## CsCuTe in Cmcm, (150) surface, from the bulk band edges
ML-r2SCAN+rVV10 results
ionization potential: 3.48 eV

## TiIn12 in P321, (0001) slab
ML-r²SCAN results
surface energy: 0.44 J/m2

## CsGa3O5 in Pnma, (101) slab
an ML model of the study of adsorption in HSE06+D4 (starting from r2SCAN's structures) results
adsorption energy of NH3 by HSE06+D4: -1.12 eV

## Ta in Im-3m, dilute limit of Zn doping
ML-r²SCAN results
heat of solution from its element: 0.28 eV

## Cu (001) on a CaTiO3 (001) (orthorhombic perovskite structure) substrate
ML-r2SCAN+rVV10 with HSE06 band edges results
electron barrier: 0.22 eV

## a-Si0.93Mg0.07O1.734N0.131
ML-r2SCAN+rVV10 results
remark: a learned potential made the glass
density: 2.34 g/cm³

## Ce (001) on a HfSiO4 (100) (zircon structure) substrate
ML-r2SCAN+rVV10 results
remark: this method failed a lab check
work of separation: 1.35 J/m²

## Sr8Ca3HgMo4O24 in P-1
ML-r2SCANh results
electronic permittivity: 4.28